Rough figures, taken from calculations and perturbed at random

{"formula": "HfO2", "sg": "P21/c", "case": "migration of interstitial hydrogen, monoclinic, charge -1", "xc": "approximate r2SCAN", "remark": "The r2SCAN search in the smaller supercell gave a path whose top lies 0.5 eV above this path's highest saddle in that same cell", "migration barrier (within the (1 0 0) plane) [eV]": 1.27}
{"formula": "α-Al2O3", "case": "Ca on Al's site next to a vacancy of Al", "xc": "approximate HSE06", "remark": "Ca_Al–v_Al(+3) can rearrange into a lower defect; the host may rearrange around Ca_Al–v_Al(+3); Ca_Al–v_Al(+2) can rearrange into a lower defect; the host may rearrange around Ca_Al–v_Al(+2); Ca_Al–v_Al can rearrange into a lower defect", "+3/+2 ionization level above the VBM [eV]": 0.03}
{"formula": "β-Ga2O3", "sg": "C2/m", "case": "nearest-neighbor pair of a missing O atom and Si substituting for Ga", "xc": "approximate HSE06", "binding energy at E_F = the conduction band's bottom [eV]": -1.13}
{"formula": "diamond", "case": "B on C's site next to Sn on C's site", "xc": "approximate HSE06", "complex binding energy for total charge 0 [eV]": 1.7}
{"formula": "alpha-GaN", "case": "C substituting for N next to B on the Ga sublattice", "xc": "approximate HSE06", "fixed-charge binding energy for B_Ga(0) + C_N(0) → B_Ga–C_N(0) [eV]": 0.33}
{"formula": "monoclinic ZrO2", "case": "Hf atom occupying a Zr site next to a vacant O site", "xc": "approximate HSE06", "transition level above valence band (+2/+1) [eV]": 3.65}
{"formula": "diamond cubic Si", "sg": "Fd-3m", "case": "one H atom in an interstitial position as a nearest neighbour of Se at a site normally held by Si", "xc": "approximate HSE06", "position of the +1/0 level above the VBM [eV]": 0.99}
{"formula": "HfZrO4", "sg": "Pc", "case": "Mg on Hf's site next to Ta on Hf's site, an ordered alloy", "xc": "approximate HSE06", "binding energy (Fermi level at mid-gap) [eV]": 0.52}
{"formula": "BN", "sg": "F-43m", "case": "C_B-O_N complex", "xc": "approximate HSE06", "complex binding energy, C_B(-1) + O_N(0) → C_B–O_N(-1) [eV]": 2.85}
{"formula": "α-quartz SiO2", "sg": "P3221", "case": "complex of tin at a silicon site and an oxygen atom at an interstitial site", "xc": "approximate HSE06", "binding energy (positive if they attract) (Sn_Si(0) + O_i(+1) + h⁺ → Sn_Si–O_i(+2)) [eV]": 0.87}
{"formula": "β-Si3N4", "case": "P on Si's site next to P on Si's site", "xc": "approximate HSE06", "remark": "some electrons of P_Si–P_Si(-4) may be the host's own; P_Si–P_Si(-4) may not be converged", "ε(-2/-4) referenced to the valence band edge [eV]": 5.45}
{"formula": "4H-SiC", "case": "single B atom replacing Si in the first coordination shell of B occupying one Si site", "xc": "approximate HSE06", "-1/-2 charge-state transition energy above the VBM [eV]": 1.23}